Surrogate-model predictions for real and hypothetical materials (not first-principles results).

[ML-HSE06] hexagonal Gd2Ni2O5 in P6_3/m: estimated Eg (direct) = 3.67 eV
[ML-HSE06] monoclinic PRhW2Se3S5 in Pm: estimated Eg (direct) = 1.52 eV
[ML-r²SCAN+U] monoclinic Na2LiAgO2 in C2: estimated Eg (direct) = 2.14 eV
[ML-r2SCAN] hexagonal ScB3O6 in P6_3: estimated Eg (direct) = 4.61 eV
[ML-r²SCAN+rVV10] monoclinic Rb2ThS3 in C2/m: estimated Eg (direct) = 3.38 eV
[ML-r2SCAN] CaBi2Se2F4 in I4/mmm: estimated Eg (direct) = 1.88 eV
[ML-HSE06] monoclinic Sc6Zn8SiSe4O15 in Cc: estimated Eg (direct) = 3.21 eV
[ML-r²SCAN+rVV10] monoclinic Cs2MnInTe2 in P2/c: estimated Eg (direct) = 1.30 eV
[ML-HSE06] CsKGa2Cl8 in R-3: estimated Eg (direct) = 6.24 eV
[ML-HSE06] tetragonal CuNi3O4 in I4/mmm: estimated Eg (direct) = 2.80 eV
[ML-HSE06] K2PbTeO6 in Pnn2: estimated Eg (direct) = 2.41 eV
[ML-r²SCAN+rVV10] K14Be7Ga2O17 in P-3m1: estimated Eg (direct) = 3.34 eV
[ML-r2SCAN] monoclinic CsCuU2V2O12 in Pc: estimated Eg (direct) = 0.92 eV
[ML-HSE06] Cs2RbY2ScS6 in Pm: estimated Eg (direct) = 3.21 eV
[ML-r²SCAN+U] monoclinic IrAs2O5 in Cc: estimated Eg (direct) = 0.69 eV
[ML-HSE06] La4FeSi3O13 in P63: estimated Eg (direct) = 4.07 eV
[ML-HSE06] tetragonal KLiMnSe2 in I-4m2: estimated Eg (direct) = 3.41 eV
[ML-HSE06] tetragonal BiAcS2Se in I4mm: estimated Eg (direct) = 1.58 eV
[ML-r2SCAN] monoclinic Gd2O2Se in C2/m: estimated Eg (direct) = 2.75 eV
[ML-r2SCAN] monoclinic CsPd(NH3) in C2/c: estimated Eg (direct) = 0.96 eV
[ML-r²SCAN+rVV10] triclinic C19H12ClN3O2 in P-1: estimated Eg (direct) = 2.58 eV
[ML-r2SCAN] orthorhombic KHg3BiTe4Se in P2_12_12_1: estimated Eg (direct) = 1.19 eV
[ML-HSE06] monoclinic BaTlSe4 in P2_1: estimated Eg (direct) = 1.35 eV
[ML-HSE06] B3BeAlO7 in P-3m1: estimated Eg (direct) = 7.97 eV
[ML-r2SCAN] orthorhombic Sr2FeAs2O10 in Aea2: estimated Eg (direct) = 0.65 eV
[ML-r2SCAN] monoclinic SrHf2F10 in C2/c: estimated Eg (direct) = 7.61 eV
[ML-r2SCAN] tetragonal BaLiF6 in I4_1/a: estimated Eg (direct) = 1.35 eV
[ML-r2SCAN] rhombohedral Mg5SiAs2 in R-3m: estimated Eg (direct) = 1.40 eV
[ML-r²SCAN+rVV10] monoclinic Rb2LaBiAs4 in P2/m: estimated Eg (direct) = 0.91 eV
[ML-GW (G₀W₀@r²SCAN)] tetragonal BeCdSn2N4 in I-4: estimated Eg (direct) = 1.41 eV
[ML-r²SCAN+rVV10] tetragonal InSbTe2P2S4 in P4/m: estimated Eg (direct) = 1.43 eV
[ML-HSE06] rhombohedral HgCdCl4 in R-3m: estimated Eg (direct) = 3.86 eV